Machine-learning estimates, not calculations

beta-SiC, nearest-neighbour pair of Re substituting for Si and a single P atom replacing C / ML-estimated HSE06 / binding energy (positive if they attract) (P_C(+1) + Re_Si(0) → P_C–Re_Si(+1)) 0.5 eV
wurtzite GaN, Y on the Ga sublattice next to an interstitial Cr atom / ML-estimated HSE06 / binding energy (positive if they attract) (Y_Ga(0) + Cr_i(0) → Y_Ga–Cr_i(0)) 0.32 eV
monoclinic HfO2, W on the Hf site next to W substituting for Hf / ML-predicted HSE06 (remark: shallow levels aren't counted) / energy of the +1/0 transition above the valence band top 3.57 eV